Estimated by a model fitted to DFT

| Formula | Functional | Remark | Work of separation [J m-2] |
|---|---|---|---|
| Pm-3m YZn(111) on P63/mmc MoSe2(0001) | ML-r2SCAN+rVV10 | this method failed a lab check: work of separation | 1.21 |
| cubic SrTl(100)/tetragonal TiH2(101) stack | ML-r2SCAN+rVV10 | - | 1.18 |
| Pm-3m TbMg(110) on Fd-3m SrPd2(110) | ML-r2SCAN+rVV10 | - | 2.57 |
| cubic CoSi(110)/monoclinic BiSe2(100) stack | ML-r2SCAN+rVV10 | this method failed a lab check: work of separation | 1.3 |
| cubic NbO(100)/cubic K2PdCl6(100) stack | ML-r2SCAN+rVV10 | this method failed a lab check: work of separation | 2.02 |
| Ni(001) bonded to C-terminated W2C(110) | ML-r2SCAN+rVV10 | this method has passed no lab check, and failed one on pairs that react | 3.78 |
| tetragonal NbAs(001)/cubic V3Ge(100) stack | ML-r2SCAN+rVV10 | - | 5.29 |
| tetragonal Zr2Si(101)/zircon-type HfSiO4(101) stack | ML-r2SCAN+rVV10 | this method failed a lab check: work of separation | 2.4 |